Estimates, from a fitted model

The ML-estimated forbidden gap of BaTi4(AsO4)6 is 3.70 eV (room temperature). The ML-estimated thermal conductivity k of Ca0.4Sr0.6F2 is 3.34 W m⁻¹ K⁻¹ (room temperature). The ML-estimated forbidden gap of AlAgOS is 2.88 eV (room temperature). The ML-estimated forbidden gap of MnTe1.8Se0.2 is 1.32 eV (room temperature). The ML-estimated forbidden gap of AlTlW2O8 is 4.17 eV (room temperature). The ML-estimated static dielectric constant of HfFeCu2Ge3O11 is 23.0 (room temperature). The ML-estimated thermal conductivity k of Dy2Rh12As7 is 9.7 W m⁻¹ K⁻¹ (room temperature). The ML-estimated forbidden gap of MgSb2P2O11 is 4.05 eV (room temperature).